compound	theory	remark	density [g/cm³]
GeTeS glass (atomic ratio Ge:Te:S = 34:23:43)	ML-r2SCAN+rVV10	a learned potential made the glass	3.8
La–Sr–O glass (28 at.% La, 15.1 at.% Sr and 57 at.% O)	ML-r2SCAN+rVV10	a learned potential made the glass	5.5
Ga–Sn–O glass (22.2 at.% Ga, 14.8 at.% Sn and 63 at.% O)	ML-r2SCAN+rVV10	a learned potential made the glass	5.9
amorphous Si53Na38Y9 oxynitride with 41% N	ML-r2SCAN+rVV10	a learned potential made the glass	3.0
amorphous Sb51Ge15Se26Te8	ML-r2SCAN+rVV10	a learned potential made the glass	5.6
amorphous Zr76Co24 oxide	ML-r2SCAN+rVV10	a learned potential made the glass	5.5
Ti–Ga–Si–O glass (18 at.% Ti, 15.4 at.% Ga, 2.5 at.% Si and 64.1 at.% O)	ML-r2SCAN+rVV10	a learned potential made the glass	4.2
amorphous Si49Na34Co17 oxide	ML-r2SCAN+rVV10	a learned potential made the glass	2.7
InSbTeS glass (atomic ratio In:Sb:Te:S = 27:4:61:8)	ML-r2SCAN+rVV10	a learned potential made the glass	5.6
Zr–Lu–Ca–Al–O glass (21 at.% Zr, 9.9 at.% Lu, 4.8 at.% Ca, 1.1 at.% Al and 63.2 at.% O)	ML-r2SCAN+rVV10	a learned potential made the glass	6.1
amorphous Sn33B29Ga27Mg11 oxide	ML-r2SCAN+rVV10	a learned potential made the glass	4.9
amorphous La67Al22Hf11 oxide	ML-r2SCAN+rVV10	a learned potential made the glass	6.1
SnAs glass (atomic ratio Sn:As = 43:57)	ML-r2SCAN+rVV10	a learned potential made the glass	5.9
amorphous Zn87Al7In6 oxide	ML-r2SCAN+rVV10	a learned potential made the glass	5.4
Ba–Zr–Y–O glass (26.1 at.% Ba, 12.4 at.% Zr, 4.3 at.% Y and 57.3 at.% O)	ML-r2SCAN+rVV10	a learned potential made the glass	5.3
amorphous N61Mg39 oxynitride with 8% N	ML-r2SCAN+rVV10	a learned potential made the glass	3.3
amorphous Zr37Hf30Fe24Y9 oxide	ML-r2SCAN+rVV10	a learned potential made the glass	6.7
La32.1Si4.3Al2.7O60.9 glass	ML-r2SCAN+rVV10	a learned potential made the glass	5.8
Ga–Mg–Zn–O glass (21.4 at.% Ga, 12.5 at.% Mg, 10.7 at.% Zn and 55.4 at.% O)	ML-r2SCAN+rVV10	a learned potential made the glass	4.7
glassy FeCoAlZr (atomic ratio Fe:Co:Al:Zr = 34:29:21:16)	ML-r²SCAN	a learned potential made the glass	6.8
GeTeSe glass (atomic ratio Ge:Te:Se = 29:20:51)	ML-r2SCAN+rVV10	a learned potential made the glass	4.5
In35.5Hf2.3Nb1.2O60.9 glass	ML-r2SCAN+rVV10	a learned potential made the glass	7.0
NiIrSiN glass (atomic ratio Ni:Ir:Si:N = 50:34:6:10)	ML-r²SCAN	a learned potential made the glass	13.5
amorphous H97Al3 oxynitride with 67% N	ML-r2SCAN+rVV10	a learned potential made the glass	3.2